Surrogate-model predictions

* tetragonal rutile SnO2, silicon-fluorine pair (Si_Sn–F_i): ML-HSE06 hybrid DFT binding energy (positive if they attract) (between neutral defects) 0.76 eV
* beta-Si3N4, boron-carbon pair (B_Si–C_N): estimated HSE06 hybrid DFT (remark: shallow levels aren't counted) transition level above valence band (0/-1) 2.46 eV
* bixbyite In2O3 in Ia-3, no. 206, molybdenum-lithium pair (Mo_In–Li_i): ML-HSE06 hybrid DFT binding energy (positive if they attract) (between neutral defects) -0.32 eV
* ZrSiO4 in I41/amd, S migration by the interstitial mechanism, zircon-type, charge +2: ML-r2SCAN meta-GGA migration barrier 1.32 eV
* baddeleyite (ZrO2), magnesium-tungsten pair (Mg_Zr–W_Zr): estimated HSE06 hybrid DFT binding energy (positive if they attract) (Mg_Zr(-2) + W_Zr(+2) → Mg_Zr–W_Zr(0)) 1.09 eV
* ZnSe in F-43m, Pd migration by the interstitial mechanism, zinc-blende, charge 0: estimated r2SCAN meta-GGA migration barrier 0.4 eV
* h-BN, gallium-potassium pair (Ga_B–K_i): estimated HSE06 hybrid DFT (remark: shallow levels aren't counted) transition level above valence band (+1/-1) 3.78 eV
* diamond-cubic Ge in Fd-3m, S on Ge's site next to interstitial Fe: ML-estimated HSE06 hybrid DFT (remark: shallow levels aren't counted) transition level above valence band (+1/0) 0.51 eV
* HfSiO4 in I41/amd, Mn migration by the interstitial mechanism, zircon-type, charge 0: ML-HSE06 hybrid DFT migration barrier 0.56 eV
* alpha-quartz SiO2, iodine-nitrogen pair (I_O–N_i): surrogate HSE06 hybrid DFT binding energy (positive if they attract) (I_O(0) + N_i(-1) → I_O–N_i(-1)) 0.57 eV
* GaP in F-43m, Nb migration by the interstitial mechanism, zinc-blende, charge +1: ML-predicted r2SCAN meta-GGA migration barrier 1.45 eV
* monoclinic HfO2 in P21/c, no. 14, lithium-nitrogen pair (Li_i–N_i): ML-predicted HSE06 hybrid DFT (remark: shallow levels aren't counted) transition level above valence band (+3/+2) 1.79 eV
* 2H-WSe2 in P63/mmc, C on W's site next to interstitial Cu: ML-predicted HSE06 hybrid DFT binding energy (positive if they attract) (C_W(-1) + Cu_i(+1) → C_W–Cu_i(0)) 0.88 eV
* diamond cubic Si in Fd-3m, no. 227, barium-nitrogen pair (Ba_Si–N_Si): estimated HSE06 hybrid DFT (remark: shallow levels aren't counted) transition level above valence band (+1/0) 0.46 eV
* sphalerite ZnTe, chlorine-lithium pair (Cl_Te–Li_Zn): ML-HSE06 hybrid DFT binding energy (positive if they attract) (Cl_Te(+1) + Li_Zn(-1) → Cl_Te–Li_Zn(0)) 0.86 eV
* wurtzite ZnO in P63mc, N on O's site next to interstitial vanadium (V, which isn't a vacancy): ML-estimated HSE06 hybrid DFT (remark: shallow levels aren't counted) transition level above valence band (+2/+1) 1.82 eV
* A-La2O3, scandium-copper pair (Sc_La–Cu_i): ML-HSE06 hybrid DFT binding energy (positive if they attract) (between neutral defects) 0.54 eV
* 4H-SiC, defect pair of a potassium substitutional on carbon and a vanadium substitutional on silicon: ML-estimated HSE06 hybrid DFT (remark: shallow levels aren't counted) transition level above valence band (-2/-3) 3.08 eV
* Cu2O in Pn-3m, no. 224, chlorine-fluorine pair (Cl_O–F_i): ML-estimated HSE06 hybrid DFT (remark: shallow levels aren't counted) transition level above valence band (0/-2) 1.82 eV
* alpha-BeO, sodium-beryllium pair (Na_Be–Be_i): ML-estimated HSE06 hybrid DFT binding energy (positive if they attract) (Fermi level at mid-gap) 2.51 eV
* rock-salt TiN, vacancy-assisted diffusion of substitutional tungsten on nitrogen sites: ML-predicted r2SCAN meta-GGA migration barrier 3.98 eV
* GeO2 in P42/mnm, C migration by the interstitial mechanism, rutile, charge -2: ML-predicted r2SCAN meta-GGA migration barrier 1.66 eV
* β-Ga2O3, arsenic-chlorine pair (As_Ga–Cl_O): surrogate HSE06 hybrid DFT binding energy (positive if they attract) (As_Ga(+2) + Cl_O(+1) → As_Ga–Cl_O(+3)) -1.03 eV
* cubic diamond (C), aluminum-chromium pair (Al_C–Cr_i): ML-predicted HSE06 hybrid DFT binding energy (positive if they attract) (Al_C(-1) + Cr_i(0) → Al_C–Cr_i(-1)) 1.22 eV
* rhombohedral LaAlO3, gallium-hafnium pair (Ga_La–Hf_Al): ML-HSE06 hybrid DFT (remark: shallow levels aren't counted) transition level above valence band (+2/+1) 0.11 eV
* wurtzite AlN in P63mc, no. 186, lanthanum-phosphorus pair (La_Al–P_N): ML-predicted HSE06 hybrid DFT binding energy (positive if they attract) (Fermi level at the conduction band's bottom) -0.18 eV
* wurtzite GaN in P63mc, no. 186, tantalum-beryllium pair (Ta_Ga–Be_i): ML-HSE06 hybrid DFT binding energy (positive if they attract) (between neutral defects) 0.79 eV
* ZB InP, hydrogen-nitrogen pair (H_i–N_i): ML-estimated HSE06 hybrid DFT binding energy (positive if they attract) (H_i(+1) + N_i(-1) → H_i–N_i(0)) 1.89 eV
* zinc-blende AlAs in F-43m, no. 216, chlorine-fluorine pair (Cl_As–F_As): ML-HSE06 hybrid DFT binding energy (positive if they attract) (Cl_As(+2) + F_As(0) → Cl_As–F_As(+2)) 0.79 eV
* bixbyite Sc2O3, aluminum-tantalum pair (Al_Sc–Ta_Sc): ML-estimated HSE06 hybrid DFT (remark: shallow levels aren't counted) transition level above valence band (-1/-2) 5.48 eV
* MgO in Fm-3m, S on O's site next to interstitial N: surrogate HSE06 hybrid DFT binding energy (positive if they attract) (S_O(+1) + N_i(+2) → S_O–N_i(+3)) 1.35 eV
* zinc-blende SiGe in F-43m, As on Ge's site next to interstitial H, an ordered alloy: ML-predicted HSE06 hybrid DFT (remark: shallow levels aren't counted) transition level above valence band (+2/0) 0 eV